Estimated by a model fitted to DFT

## orthorhombic Sr3Sn2O7 (100) on orthorhombic SrBi2Ta2O9 (100)
ML-predicted r2SCAN+rVV10 results
W_sep: 1.41 J/m2

## cubic YNiBi (100) on cubic BaF2 (110)
ML-predicted r2SCAN+rVV10 results
W_sep: 0.72 J/m2

## I4/mmm NbPd3(001) on R-3m Ba2NF(10-14)
ML-predicted r2SCAN+rVV10 results
remark: this method failed a lab check: work of separation
W_sep: 2.61 J/m2

## SiC (110) [F-43m] on tetragonal ZnF2 (110)
ML-predicted r2SCAN+rVV10 results
W_sep: 2.27 J/m2

## cubic FeRh (110) on cubic LuMg (110)
ML-predicted r2SCAN+rVV10 results
W_sep: 3.21 J/m2

## orthorhombic PdSe2 (001) on tetragonal Cu2ZnSiTe4 (001)
ML-predicted r2SCAN+rVV10 results
W_sep: 0.56 J/m2

## P63/mmc NiSb(0001) on Im-3m Na(111)
ML-predicted r2SCAN+rVV10 results
W_sep: 1.48 J/m2

## tetragonal Ir3Si (110) on cubic Th (111)
ML-predicted r2SCAN+rVV10 results
W_sep: 5.12 J/m2